Estimated by a model fitted to DFT

{"compound": "Im-3m Li(110) on Fd-3m YNi2(100)", "method": "ML-r2SCAN+rVV10", "work of interfacial separation [J m-2]": 1.8}
{"compound": "cubic NbN (100) on top of D03 LaMg3 (110)", "method": "ML-r2SCAN+rVV10", "work of interfacial separation [J m-2]": 2.13}
{"compound": "hexagonal YCuO2 (11-20) on top of zinc-blende BeTe (110)", "method": "ML-r2SCAN+rVV10", "work of interfacial separation [J m-2]": 0.76}
{"compound": "hexagonal Zr5Al3C (10-10) on top of tetragonal ScVO4 (101)", "method": "ML-r2SCAN+rVV10", "remark": "this method failed a lab check: work of separation", "work of interfacial separation [J m-2]": 1.86}
{"compound": "hexagonal CdS (10-10) on top of P-AuBr (001)", "method": "ML-r2SCAN+rVV10", "work of interfacial separation [J m-2]": 0.24}
{"compound": "trigonal SrMg2N2 (0001) on top of trigonal MgI2 (0001)", "method": "ML-r2SCAN+rVV10", "work of interfacial separation [J m-2]": 0.21}
{"compound": "β′-TaRu (101) on top of tetragonal BaHI (001)", "method": "ML-r2SCAN+rVV10", "remark": "this method failed a lab check: work of separation", "work of interfacial separation [J m-2]": 0.7}
{"compound": "Fd-3m HfMo2(110) on Fm-3m YB12(110)", "method": "ML-r2SCAN+rVV10", "work of interfacial separation [J m-2]": 6.14}